Surrogate-model predictions

| crystal | theory | remark | result |
|---|---|---|---|
| Fm-3m Pt(111) on P6/mmm YSi2(10-10) | ML-predicted r2SCAN+rVV10 | - | ideal work of separation (W_sep) 4.07 J/m² |
| YAg(100) (Pm-3m) on top of yttrium monosilicide (010) (Cmcm) | ML-predicted r2SCAN+rVV10 | - | ideal work of separation (W_sep) 1.81 J/m² |
| Fm-3m Fe3Al(110) on Pca21 PtGeSe(010) | ML-predicted r2SCAN+rVV10 | this method failed a lab check: work of separation | ideal work of separation (W_sep) 2.07 J/m² |
| trititanium aluminide (0001) (P63/mmc) on top of NdGa2(0001) (P6/mmm) | ML-predicted r2SCAN+rVV10 | - | ideal work of separation (W_sep) 3.18 J/m² |
| V3Ge(100) (Pm-3n) on top of V3B4(001) (Immm) | ML-predicted r2SCAN+rVV10 | - | ideal work of separation (W_sep) 4.97 J/m² |
| Os(0001) on MoB(112) (α-MoB structure) | ML-predicted r2SCAN+rVV10 | this method has passed no lab check, and failed one on pairs that react | separation work 5.32 J/m² |
| beryllium carbide (111) (Fm-3m) on top of germanium(111) (Fd-3m) | ML-predicted r2SCAN+rVV10 | - | ideal work of separation (W_sep) 0.95 J/m² |
| Ti3AlC(100) (Pm-3m) on top of V3B2(100) (P4/mbm) | ML-predicted r2SCAN+rVV10 | - | ideal work of separation (W_sep) 5.36 J/m² |
| yttrium diboride (10-11) (P6/mmm) on top of erbium antimonide (100) (Fm-3m) | ML-predicted r2SCAN+rVV10 | - | ideal work of separation (W_sep) 1.52 J/m² |
| Ti3Ge(110) (I-4) on top of cobalt monoboride (001) (Pnma) | ML-predicted r2SCAN+rVV10 | - | ideal work of separation (W_sep) 4.15 J/m² |
| Fm-3m YH2(111) on P63/mmc AuSn(10-11) | ML-predicted r2SCAN+rVV10 | - | ideal work of separation (W_sep) 1.63 J/m² |
| interface between Cu3Au(111) and B-terminated magnesium diboride (0001) | ML-predicted r2SCAN+rVV10 | this method has passed no lab check, and failed one on pairs that react | separation work 3.59 J/m² |